Estimates for ideal, clean interfaces

1. film of Ta(110) on ZrW$_2$(110): ML-r2SCAN+rVV10 W$_{sep}$ 4.74 J/m^2
2. P63/mmc LaSeF(0001) on Fm-3m Cs2PtCl6(111): ML-r2SCAN+rVV10 W$_{sep}$ 0.35 J/m^2
3. film of TiRu(110) on TaS$_2$(0001): ML-r2SCAN+rVV10 W$_{sep}$ 2.64 J/m^2
4. I4/m Hf5Te4(100) on Pna21 LiB3O5(100): ML-r2SCAN+rVV10 (remark: this method failed a lab check: work of separation) W$_{sep}$ 0.9 J/m^2
5. Fm-3m Co2MnSn(110) on P63/mmc Mo2GaC(10-10): ML-r2SCAN+rVV10 W$_{sep}$ 2.66 J/m^2
6. film of AuSn$_4$(010) on Cu(100): ML-r2SCAN+rVV10 W$_{sep}$ 2.09 J/m^2
7. P-3m1 ZrTe2(0001) on P-3m1 MgO2H2(0001): ML-r2SCAN+rVV10 (remark: this method failed a lab check: work of separation) W$_{sep}$ 0.25 J/m^2
8. Co(0001) on top of Ta$_2$C(01$\bar{1}$2) (anti-CdI2 type): ML-r2SCAN+rVV10 (remark: this method has passed no lab check, and failed one on pairs that react) W$_{sep}$ 3.96 J/m^2
9. Fm-3m CaF2(110) on Imma Ca3GeO(121): ML-r2SCAN+rVV10 W$_{sep}$ 1.37 J/m^2
10. film of Bi$_2$Ti$_4$O$_{11}$(20$\bar{1}$) on trigonal Pr$_2$O$_3$(0001): ML-r2SCAN+rVV10 W$_{sep}$ 1.05 J/m^2
11. film of BiGaO$_3$(100) on t-HfO$_2$(001): ML-r2SCAN+rVV10 W$_{sep}$ 1.97 J/m^2
12. Tl(0001) on InTaO4(−111) (wolframite structure): ML-r2SCAN+rVV10 (remark: this method failed a lab check: a work of adhesion's change between two substrates) W$_{sep}$ 0.59 J/m^2
13. film of MnPd(110) on BeS(111)B: ML-r2SCAN+rVV10 (remark: this method failed a lab check: work of separation) W$_{sep}$ 1.22 J/m^2
14. film of TmIn$_3$(110) on Sb$_2$Se$_3$(100): ML-r2SCAN+rVV10 (remark: this method failed a lab check: work of separation) W$_{sep}$ 1.25 J/m^2
15. Cmcm Y3Ge4(001) on P21/c Ca3WO6(10-1): ML-r2SCAN+rVV10 (remark: this method failed a lab check: work of separation) W$_{sep}$ 1.51 J/m^2
16. I4/mmm Na4OI2(001) on P-3m1 Er2O2Se(0001): ML-r2SCAN+rVV10 W$_{sep}$ 0.26 J/m^2